Compound  Space group  Method  Interband ε2 (3 eV)
Ba2 Co1 Sn3  Cmmm, #65  ML-r2SCAN  11.5
Ba1 Ga6 Mn6  Immm, #71  ML-r2SCAN  14.0
Ta2NbRe  Fm-3m  ML-r2SCAN  20.1
Co3 Ru7 Y3  Cm, #8  ML-r2SCAN  19.2
Al5 Hg2 Zr1  Pmma, #51  ML-r2SCAN  21.6
C2 S1 Sc4  R-3m, #166  ML-r2SCAN  8.5
Cu4 P5 Y2  I4/mmm, #139  ML-r2SCAN  11.6
Ag4 P3 Sn1 Sr2  P63/mcm, #193  ML-r2SCAN+rVV10  12.0
YPt4Zn3  P4/mmm  ML-r2SCAN  11.9
Fe2 Ni3 Pt3 V2 W2  Pmmm, #47  ML-r2SCAN  23.1
Pt8Pd2Sb  C2/m  ML-r2SCAN  12.3
B4 La1 V1  Immm, #71  ML-r2SCAN  13.1